Task: estimate the ML model of the study of adsorption in HSE06+D4 (starting from r2SCAN's structures) result for the (001) surface of Tb2Pt2Ge (P4/mbm).
Answer: HSE06-D4 adsorption energy of CO -1.54 eV

Task: estimate the ML-r2SCAN with HSE06's shift result for amorphous Ge52Si5Se43 (remark: a learned potential made the glass; this method failed a lab check).
Answer: predicted Tauc optical gap 0.69 eV

Task: estimate the ML-r2SCAN result for a-Ta–Ti–Si–Y–O (10.3 at.% Ta, 10 at.% Ti, 7.8 at.% Si, 4.2 at.% Y and 67.7 at.% O) (remark: a learned potential made the glass).
Answer: predicted electronic band gap taking tail states into account 3.29 eV

Q: What does ML-r2SCAN+U give for ZrCrO4 (I41/amd) (remark: without LO-TO splitting)?
A: The highest phonon wavenumber at q = 0 (without LO–TO splitting) is 764 cm-1.